formula & space group & functional & states at the Fermi level [per eV per atom] \\
\hline
In4Se2S & Cmcm & ML-r2SCAN+rVV10 & 0.139 \\
La2Ni3CuSn4 intermetallic & P-4m2 & ML-DFT-r2SCAN & 0.505 \\
Mg5Al3Zn12Cu7 intermetallic & C2/c & ML-DFT-r2SCAN & 0.248 \\
SrMgPt2Sn intermetallic & I-4m2 & ML-DFT-r2SCAN & 0.450 \\
cobalt iridium boride Co8Ir64B & P-31m & ML-DFT-r2SCAN & 0.80 \\
barium zinc carbide Ba4Zn4C & I4/mmm & ML-DFT-r2SCAN & 0.76 \\
barium lanthanum manganese oxide BaLa3Mn4O12 & Pmm2 & ML-r2SCAN+U & 0.087 \\
Ba2Tb2Ge3 & P4/nmm & ML-DFT-r2SCAN & 0.325 \\
Sc2ReCu intermetallic & Fm-3m & ML-DFT-r2SCAN & 0.515 \\
FePt9W2 intermetallic & P4/mmm & ML-DFT-r2SCAN & 0.710 \\
Li4NbSe4 & I4/mmm & ML-DFT-r2SCAN & 0.224 \\
As3Ni4Rh & R-3 & ML-DFT-r2SCAN & 0.550 \\
CdInP2O8 & P2_1/m & ML-r2SCAN+U & 0.277 \\
Cu3Zn4Ga intermetallic & C2/m & ML-DFT-r2SCAN & 0.210 \\
Ca10AgRh4Au intermetallic & I4/mcm & ML-DFT-r2SCAN & 0.502 \\
Sr4SbAs3Pt4 & I4_1/a & ML-DFT-r2SCAN & 0.346 \\